Properties predicted by machine learning for possibly hypothetical materials (not calculations):

| crystal | symmetry | theory | result |
|---|---|---|---|
| triclinic NaFe2H2Si3BO11 | P-1 | ML-r²SCAN+U shifted to the HSE06 gap | direct optical absorption coefficient α at λ = 589 nm 0.0 per μm |
| hexagonal W3MoS6Se2 | P-6m2 | ML-r²SCAN+rVV10 shifted to the HSE06 gap | estimated absorption onset energy minus bandgap 0.872 eV |